Surrogate-model predictions

| Crystal | System | Method | Binding energy E_b for (V_Hf-O_i)^{2+} formed from V_Hf^{0} + O_i^{2+} (energy released on pairing) [eV] |
|---|---|---|---|
| ferroelectric orthorhombic hafnium dioxide | complex formed by a Hf monovacancy and a native O interstitial | ML-HSE06 hybrid DFT | 2.52 |